Estimated by a model fitted to DFT

{"formula": "Pm-3m SrZrO3(100) on Fm-3m LaP(100)", "xc": "estimated r2SCAN+rVV10", "work per unit area to separate the interface into two free surfaces [J m-2]": 1.74}
{"formula": "BaAg2(121) [Imma] covered by NiAs(10-11) [P63/mmc]", "xc": "estimated r2SCAN+rVV10", "work per unit area to separate the interface into two free surfaces [J m-2]": 1.6}
{"formula": "TaN(10-11) [P-6m2] covered by V3B2(201) [P4/mbm]", "xc": "estimated r2SCAN+rVV10", "work per unit area to separate the interface into two free surfaces [J m-2]": 4.34}
{"formula": "NdMg2(111) [Fd-3m] covered by Ta2N(0001) [P-31m]", "xc": "estimated r2SCAN+rVV10", "work per unit area to separate the interface into two free surfaces [J m-2]": 3.24}
{"formula": "K2PtCl4(100) [P4/mmm] covered by W(111) [Im-3m]", "xc": "estimated r2SCAN+rVV10", "remark": "this method failed a lab check: work of separation", "work per unit area to separate the interface into two free surfaces [J m-2]": 0.75}
{"formula": "CoGa(110) [Pm-3m] covered by Sr2Nb5O9(001) [P4/mmm]", "xc": "estimated r2SCAN+rVV10", "work per unit area to separate the interface into two free surfaces [J m-2]": 1.69}
{"formula": "Pnma Ni3B(001) on P63/mmc ZrNi3(10-10)", "xc": "estimated r2SCAN+rVV10", "work per unit area to separate the interface into two free surfaces [J m-2]": 4.45}
{"formula": "PmPo(100) [Fm-3m] covered by SiTe2(10-10) [P-3m1]", "xc": "estimated r2SCAN+rVV10", "work per unit area to separate the interface into two free surfaces [J m-2]": 1.07}